These calculated values have been blurred a little, so none is exact

Crystal, Space group, Case, Theory, Remark, Result
wurtzite ZnO, -, Be in interstitial configuration in the +2 charge state, approximate r2SCAN, -, migration barrier (within the (0 0 1) plane) 0.34 eV
rutile TiO2, -, interstitial K atom with charge +1, approximate HSE06, -, migration barrier (along [0 0 1]) 1.41 eV
In2O3, Ia-3, "diffusing K interstitials [+1], bixbyite", approximate HSE06, -, activation energy for migration (in all three dimensions) 1.92 eV
Y3Al5O12, Ia-3d, "Ag on interstitial sites [+1], garnet", approximate r2SCAN, -, diffusion barrier (in all three dimensions) 0.89 eV
BAs, -, "C interstitial, q = -2, zinc-blende", approximate r2SCAN, -, migration barrier (at least along [0 0 1]) 1.56 eV
Ga2O3, C2/m, "C(i), q = +4, β-phase", approximate HSE06, -, energy barrier for diffusion (excluding formation) (along [0 1 0]) 1.29 eV
GeO2, P42/mnm, "F(i), q = -1, rutile", approximate r2SCAN, -, activation energy for migration (along [0 0 1]) 0.35 eV
HfO2, Pca21, "In migration by the vacancy mechanism, polar orthorhombic, on Hf's site, paired with a vacancy of Hf, charge -5", approximate r2SCAN, "The guest and the vacancy have formal charges of one sign, so they may repel, and be kept together only by the definition; The r2SCAN search in 96 sites also met a path whose top is at only about 2.2 eV", migration energy (within the (0 1 0) plane) 2.92 eV
GaAs, F-43m, "Ar interstitial in charge state 0, zinc-blende", approximate r2SCAN, -, migration barrier (in all three dimensions) 1.56 eV
Cu2O, -, "He atom at an interstitial site with charge 0, cuprite", approximate HSE06, -, migration barrier (in all three dimensions) 0.15 eV
Y2O3, Ia-3, "N migration by the interstitial mechanism, bixbyite, charge -3", approximate HSE06, "In r2SCAN a form with the displaced host atom further from the guest, or the host further rearranged, lies up to 0.3 eV below the lowest compact form", migration barrier (in all three dimensions) 2.12 eV
diamond, -, Bi substituting C and migrating via a C vacancy with charge -1, approximate r2SCAN, "r2SCAN's barrier changed by -0.99 eV from the smaller supercell to the larger, so it may not be converged in the cell's size", rate-limiting migration barrier (in all three dimensions) 10.31 eV
3C-SiC, -, "0 state of Ge_Si bound to a nearest-neighbour Si vacancy, unpaired electrons: 2", approximate r2SCAN, -, migration barrier (in all three dimensions) 4.9 eV
Ge, -, "Mn_i in charge state +2, diamond-cubic, unpaired electrons: 5", approximate r2SCAN, -, migration barrier (in all three dimensions) 0.68 eV
Rh, Fm-3m, "Zr_Rh-V_Rh pair, fcc", approximate r2SCAN, -, migration energy (in all three dimensions) 2.38 eV
SiO2, P3221, "S migration by the vacancy mechanism, α-quartz, on O's site, paired with a vacancy of O, charge 0", approximate HSE06, At the highest saddle the closed shell isn't the lowest electronic state, rate-limiting migration barrier (along [0 0 1]) 5.53 eV
HfSiO4, -, "+2 state of interstitial Mo atoms, zircon-type, unpaired electrons: 2", approximate HSE06, -, kinetic barrier to long-range diffusion (along [0 0 1]) 1.79 eV
ZnS, -, "Sc(Zn) diffusing via V(Zn) carrying total charge -1, zinc-blende", approximate HSE06, -, activation energy for migration (in all three dimensions) 1.37 eV
Au, Fm-3m, "vacancy-assisted Ag on Au sites (with V_Au), fcc", approximate r2SCAN, -, kinetic barrier to long-range diffusion (in all three dimensions) 0.59 eV
monoclinic ZrO2, -, interstitial Sb atoms in the +5 charge state, approximate HSE06, "r2SCAN's barrier changed by -0.31 eV from the smaller supercell to the larger, so it may not be converged in the cell's size", hopping barrier for long-range diffusion (along [1 0 1]) 2.54 eV
"SiGe, ordered as zinc blende (the real alloy is random)", -, "interstitial Co in the +1 charge state, unpaired electrons: 2", approximate r2SCAN, -, rate-limiting migration barrier (in all three dimensions) 0.69 eV
InP, F-43m, "Mg interstitial, q = +2, zinc-blende", approximate HSE06, -, migration energy (in all three dimensions) 1.28 eV
YF3, -, "H(i)(+1), orthorhombic", approximate HSE06, -, migration barrier (within the (0 1 0) plane) 0.86 eV
BN, F-43m, "S on interstitial sites in the 0 charge state, zinc-blende", approximate r2SCAN, -, migration barrier (in all three dimensions) 4.68 eV
AlAs, F-43m, "P interstitial with charge -1, zinc-blende", approximate r2SCAN, -, migration barrier (in all three dimensions) 1.57 eV
MoS2, P63/mmc, "O migration by the interstitial mechanism, bulk 2H, charge 0", approximate r2SCAN, -, diffusion barrier (within the (0 0 1) plane) 1.58 eV
ZrN, Fm-3m, "P migration by the vacancy mechanism, rock-salt, on N's site, paired with a vacancy of N", approximate r2SCAN, -, migration barrier (in all three dimensions) 3.9 eV
TiSi2, -, "Nb_Ti–V_Ti pair, C54", approximate r2SCAN, -, diffusion barrier (in all three dimensions) 4.97 eV